Estimated by a model fitted to DFT

{"formula": "zincblende CdTe", "case": "migration of the Br interstitial, singly negative", "xc": "ML-estimated HSE", "migration barrier [eV]": 0.82}
{"formula": "ordered zincblende InGaAs2", "case": "migration of the W interstitial, doubly positive", "xc": "ML-predicted HSE", "migration barrier [eV]": 1.06}
{"formula": "zincblende InP", "case": "diffusion of P-site S via P vacancies, doubly negative", "xc": "ML-predicted r²SCAN", "migration barrier [eV]": 2.35}
{"formula": "rutile SnO2", "case": "migration of the Re interstitial, net charge +4", "xc": "ML-estimated r²SCAN", "migration barrier [eV]": 1.81}
{"formula": "rutile GeO2", "case": "migration of the B interstitial, singly negative", "xc": "ML-r²SCAN", "migration barrier [eV]": 1.68}
{"formula": "HfO2", "sg": "P21/c", "case": "As migration by the vacancy mechanism, monoclinic, on O's site, paired with a vacancy of O, charge -1", "xc": "ML-r²SCAN", "migration barrier [eV]": 3.23}
{"formula": "bixbyite Y2O3", "case": "migration of the Co interstitial, triply positive", "xc": "ML-HSE", "migration barrier [eV]": 1.7}
{"formula": "AlAs", "sg": "F-43m", "case": "Cd migration by the vacancy mechanism, zinc-blende, on Al's site, paired with a vacancy of Al, charge -4", "xc": "ML-r²SCAN", "migration barrier [eV]": 1.87}
{"formula": "corundum Al2O3", "case": "migration of the Cd interstitial, doubly positive", "xc": "ML-HSE", "migration barrier [eV]": 2.02}
{"formula": "SiC", "sg": "F-43m", "case": "Nb migration by the interstitial mechanism, 3C, charge +3", "xc": "ML-r²SCAN", "migration barrier [eV]": 2.52}
{"formula": "C", "sg": "Fd-3m", "case": "Cr migration by the interstitial mechanism, diamond-cubic, charge 0", "xc": "ML-predicted r²SCAN", "migration barrier [eV]": 2.87}
{"formula": "diamond-cubic Si", "case": "migration of the Ag interstitial, net charge 0", "xc": "surrogate HSE", "migration barrier [eV]": 0.45}
{"formula": "TiC", "sg": "Fm-3m", "case": "Au migration by the vacancy mechanism, rock-salt, on Ti's site, paired with a vacancy of Ti", "xc": "surrogate r²SCAN", "migration barrier [eV]": 5.19}
{"formula": "bulk 2H-WSe2", "case": "migration of the Sn interstitial, doubly positive", "xc": "ML-r²SCAN", "migration barrier [eV]": 1.53}
{"formula": "zincblende ZnSe", "case": "migration of the C interstitial, singly negative", "xc": "ML-predicted HSE", "migration barrier [eV]": 1.02}
{"formula": "tetragonal ZrO2", "case": "migration of the Mn interstitial, doubly positive", "xc": "ML-predicted HSE", "migration barrier [eV]": 2.2}